{"compound": "Sr6Ga2O8(NH2)F", "space_group": "C2", "method": "ML-r²SCAN+SOC", "linear spin-splitting coefficient for holes [eV Å]": 0.0696}